Estimates, from a fitted model

NiIn2O4? ML-estimated elastic constant C12 is 210 GPa.